These calculated values have been blurred a little, so none is exact.

The energy relative to the main interface site (in place of Ga, in the interior of In0.5Ga0.5P) for Sc replacing Ga or In at the interface of In₀.₅Ga₀.₅P grown on GaAs(001) (1.56×10¹⁴ per cm²), according to approximate HSE06, is -0.1 eV.
For reference, the approximate HSE06 segregation energy (from the interior of Si0.5Ge0.5) for Tl_Ge or Tl_Si at the Si₀.₅Ge₀.₅/Ge(001) heterointerface (1.55×10¹⁴ per cm²) (remark: the alloy is an ordered stand-in) is about -0.2 eV.
Method: approximate HSE06; property: binding energy (positive if they attract) (O_N(+1) + Si_B(+1) → O_N–Si_B(+2)); structure: the O–Si complex (ON–SiB) in hexagonal BN; value: -0.7 eV.
Estimated segregation energy at the deepest site for Rh with W in solid solution (600 K) (approximate r2SCAN): -0.1 eV.
Note on the Nb₃Ir–a-HfO₂ interface (remark: a learned potential made the glass): unrelaxed work of separation with approximate r2SCAN is 3.4 J/m².
The approximate r²SCAN (VASP, relaxed) number for the segregation energy from the bulk of Se_Si in the film at the a-Ti₀.₅₀Si₀.₅₀/Si interface (wide sample 3, site 2, coordination: 4 Ti, 2 Si) is -1.8 eV.
Density functional theory with approximate r2SCAN puts the lowest energy found relative to the nearest pair (charge +2, 4.52 Å apart) for Se on Si's site next to Sn on Si's site in diamond cubic Si (Fd-3m) at 0.5 eV.
Within approximate r²SCAN+rVV10, the work of separation for I41/amd Mg2NF(001) on P4mm PbTiO3(210) comes to about 1.90 J/m².
If you need the top of the highest hop in which the guest moves for vacancy-mediated Zn diffusion on the Al sublattice in cubic AlAs (F4̄3m, zinc-blende, charge state -4) (remark: The guest and the vacancy have formal charges of one sign, so they may repel, and be kept together only by the definition), approximate HSE06 gives 1.43 eV.
For the La–La complex (LaHf–LaHf) in ferroelectric orthorhombic HfO₂, the approximate r2SCAN binding energy (positive if they attract) (La_Hf(-1) + La_Hf(-1) → La_Hf–La_Hf(-2)) is about -0.3 eV.
Entry for the vacancy–H complex (V_Ti–Hᵢ) in rutile (TiO₂) (remark: sensitive to the host's soft mode): approximate HSE06 metastable transition level below conduction band (-2/-3) = about 3.18 eV.
Approximate LDA (VASP, on a learned potential's structure, mesh ang: 45) | a Σ9(114) grain boundary in Mo, second form, with its roomy atom taken out and its tight atom taken out | segregation energy per defect | about -3.1 eV
The approximate HSE06 transition level above valence band (-1/-3) for the Al–Si complex (AlC–SiC) in diamond (C) is 5.0 eV.
According to approximate r²SCAN (VASP, relaxed, k points: 4, spin orbit: False), the segregation energy from the bulk for Sb for Ge in plane 5 (site 3, with 2 Ge and 2 Si as neighbours) at a contact of amorphous Ti0.50(Si,Ge)0.50 on Si0.5Ge0.5, sample 2 equals -0.14 eV.
For the S–Ti complex (SO–TiGa) in beta-Ga₂O₃, approximate HSE06 gives the metastable transition level below conduction band (+2/+1) as about 3.32 eV.
Within approximate PBE0, the transition level above valence band (+8/+6) for C on O's site next to C on O's site in bixbyite In2O3 (Ia-3) (remark: C_O–C_O(+8) is lower with its parts further apart; C_O–C_O(+8) may not be converged; C_O–C_O(+6) may not be converged; a level of C_O–C_O may be missing) comes to 0.93 eV.
